Rough figures, taken from calculations and perturbed at random.

The barrier height for electrons going from RuSb2 to WSe2 for orthorhombic RuSb2(010) with a hexagonal WSe2(0001) overlayer, according to approximate r2SCAN+rVV10 with HSE06 band edges, is 1.3 eV.
For the migration barrier for 3D percolation for interstitial arsenic (As_i) diffusion in Al2O3 (R-3c, corundum, 5+ charge state) (remark: r2SCAN's barrier changed by +0.56 eV from the smaller supercell to the larger, so it may not be converged in the cell's size), the approximate r2SCAN value is about 4.4 eV.
Approximate HSE06 predicts the Eb for neutral pair from neutral constituents (isolated defects minus complex) for Cu on Ga's site next to N on As's site in zinc-blende GaAs (F-43m) to be 0.16 eV.
The electron injection barrier shift that approximate r2SCAN (VASP, relaxed) assigns to substitutional Sb on Si site 4 (1 Co and 4 Si neighbors) in layer 2 of the a-Co0.50Si0.50/Si interface (sample 2) is about -0.3 eV.
For the separation work of cubic C(100) with a monoclinic InTaO4(010) overlayer, approximate r2SCAN+rVV10 yields about 2.4 J m-2.
For the interface of InAs grown on (001) GaSb, we find the approximate HSE06 barrier height for holes going from InAs to GaSb to be -0.37 eV.
Modelling a zinc-for-gallium substitution paired with a tellurium-for-antimony substitution in GaSb-I with approximate HSE06, one finds that the Eb for neutral pair from neutral constituents (isolated defects minus complex) is 1.32 eV.
For reference, the approximate PBE0 Eb for C_O^{+6} + Ge_In^{+1} -> (C_O-Ge_In)^{+7} (isolated defects minus complex) for C on O's site next to Ge on In's site in bixbyite In2O3 (Ia-3) (remark: the host may rearrange around C_O–Ge_In(+7); C_O–Ge_In(+7) may not be converged; C_O(+6) may not be converged) is about -1.52 eV.
The approximate HSE06 value of the metastable trap depth Ec − Et (0/-1) for P on C's site next to Si on C's site in C (Fd-3m) is 0.75 eV.
We report the approximate HSE06 metastable trap depth Ec − Et (-3/-4) for a vacancy on the aluminum sublattice paired with a calcium-for-lanthanum substitution in rhombohedral LaAlO3 (R-3c) as about 4.51 eV.
In this work, the energy to transfer the dopant from the GaAs interior to the interface for C in place of As at the interface of Al0.25Ga0.75As on GaAs(001) (1.56×10¹⁴ per cm²) at the approximate HSE06 level is -0.1 eV.
With approximate HSE06, the energy to transfer the dopant from the AlAs interior to the interface for P in place of As at the interface of AlAs on GaAs(001) (1.56×10¹⁴ per cm²) is -0.07 eV.
The table lists the approximate r2SCAN+rVV10 with HSE06 band edges barrier height for electrons going from MgAl2S4 to MoS2 for 1L-MoS2/1L-MgAl2S4 as -1.11 eV.
This section concerns a tantalum-for-zirconium substitution paired with a scandium-for-zirconium substitution in m-ZrO2, whose Eb for Sc_Zr^{-1} + Ta_Zr^{0} -> (Sc_Zr-Ta_Zr)^{-1} (isolated defects minus complex) in approximate HSE06 is 0.20 eV.
Here the electron injection barrier for I41md TaP(001) on P-1 HfZrO4(001) [baddeleyite (001)] (remark: this method failed a lab check: a barrier's change between two metals on one substrate) is given by approximate r2SCAN+rVV10 with HSE06 band edges as about 1.48 eV.
